Surrogate-model predictions

| Crystal | Theory | Remark | Result |
|---|---|---|---|
| Co2AlSi2(11-20)/Ta2GaC(0001) interface | estimated r²SCAN+rVV10 | - | work of separation (WoS) 4.69 J m⁻² |
| Mo2B(001)/VNi3(001) interface | estimated r²SCAN+rVV10 | - | work of separation (WoS) 6.39 J m⁻² |
| hexagonal Si3N4(10-10)/SrTa2O6(100) interface | estimated r²SCAN+rVV10 | - | work of separation (WoS) 1.92 J m⁻² |
| hexagonal NbN(10-10)/V3Sb(110) interface | estimated r²SCAN+rVV10 | - | work of separation (WoS) 4.1 J m⁻² |
| P-62m SrAs(10-10) on P4/nmm BaZrN2(001) | estimated r²SCAN+rVV10 | - | work of separation (WoS) 0.68 J m⁻² |
| fcc Co(100)/CaHBr(001) interface | estimated r²SCAN+rVV10 | this method failed a lab check: work of separation | work of separation (WoS) 0.23 J m⁻² |
| TaAs(103)/PdCoO2(01-15) interface | estimated r²SCAN+rVV10 | - | work of separation (WoS) 2.34 J m⁻² |
| Na(110) deposited on Ta-ended TaN(10−12) (tungsten carbide type) | estimated r²SCAN+rVV10 | this method has passed no lab check, and failed one on pairs that react | interfacial cleavage energy 1.45 J m⁻² |
| Fm-3m Co2FeSi(110) on Fm-3m CaF2(110) | estimated r²SCAN+rVV10 | this method failed a lab check: work of separation | work of separation (WoS) 1.18 J m⁻² |
| ZrN(100)/Zr2Si(101) interface | estimated r²SCAN+rVV10 | - | work of separation (WoS) 2.68 J m⁻² |
| ZrN(100)/PtS2(0001) interface | estimated r²SCAN+rVV10 | this method failed a lab check: work of separation | work of separation (WoS) 1.82 J m⁻² |
| Pm-3m BaZrO3(100) on Pnma LaAsTe(101) | estimated r²SCAN+rVV10 | - | work of separation (WoS) 1.11 J m⁻² |
| V3Sb(111)/SrGa2Te4(110) interface | estimated r²SCAN+rVV10 | this method failed a lab check: work of separation | work of separation (WoS) 2.55 J m⁻² |
| BiGaO3(001)/rhombohedral LaAlO3(01-12) interface | estimated r²SCAN+rVV10 | - | work of separation (WoS) 1.61 J m⁻² |
| BaAg5(0001)/SrTl(110) interface | estimated r²SCAN+rVV10 | - | work of separation (WoS) 1.55 J m⁻² |
| I4/mmm TiAl3(001) on Pa-3 RuS2(100) | estimated r²SCAN+rVV10 | this method failed a lab check: work of separation | work of separation (WoS) 3.14 J m⁻² |
| P63/mmc Ru(10-10) on P6/mmm YbSi2(10-11) | estimated r²SCAN+rVV10 | - | work of separation (WoS) 4.02 J m⁻² |
| P-3m1 Ta2C(10-10) on Pnma Sb2S3(101) | estimated r²SCAN+rVV10 | this method failed a lab check: work of separation | work of separation (WoS) 3.75 J m⁻² |
| CaF2(111)/BaPdS2(110) interface | estimated r²SCAN+rVV10 | - | work of separation (WoS) 0.37 J m⁻² |
| MgPd(100)/Nb3B4(001) interface | estimated r²SCAN+rVV10 | - | work of separation (WoS) 4.68 J m⁻² |
| ZrW2(110)/Ti3AlC2(0001) interface | estimated r²SCAN+rVV10 | - | work of separation (WoS) 4.3 J m⁻² |
| ScNi2(110)/trigonal GeO2(10-11) interface | estimated r²SCAN+rVV10 | this method failed a lab check: work of separation | work of separation (WoS) 3.19 J m⁻² |
| Zn(0001)/RuSb2(101) interface | estimated r²SCAN+rVV10 | this method failed a lab check: work of separation | work of separation (WoS) 1.35 J m⁻² |
| Mg(0001) on Mg-ended MgB2(0001) (aluminium diboride structure) | estimated r²SCAN+rVV10 | this method has passed no lab check, and failed one on pairs that react | interfacial cleavage energy 1.48 J m⁻² |
| MgSb2O6(100)/PbClF(001) interface | estimated r²SCAN+rVV10 | - | work of separation (WoS) 0.32 J m⁻² |
| Fm-3m Cu(110) on R-3m KNdS2(0001) | estimated r²SCAN+rVV10 | this method failed a lab check: work of separation | work of separation (WoS) 0.42 J m⁻² |
| P4/nmm LaOBr(001) on R3m InSe(0001) | estimated r²SCAN+rVV10 | - | work of separation (WoS) 0.17 J m⁻² |
| Pm-3m TiRe(100) on Fm-3m TaN(100) | estimated r²SCAN+rVV10 | - | work of separation (WoS) 7 J m⁻² |
| NiGe(101)/MoP(10-10) interface | estimated r²SCAN+rVV10 | - | work of separation (WoS) 2.46 J m⁻² |
| Pt(111)/Sr(10-10) interface | estimated r²SCAN+rVV10 | - | work of separation (WoS) 3.27 J m⁻² |
| RuP2(010)/ZnO2H2(001) interface | estimated r²SCAN+rVV10 | - | work of separation (WoS) 1.29 J m⁻² |
| RuO2(110)/Ta2O5(111) interface | estimated r²SCAN+rVV10 | this method failed a lab check: work of separation | work of separation (WoS) 0.92 J m⁻² |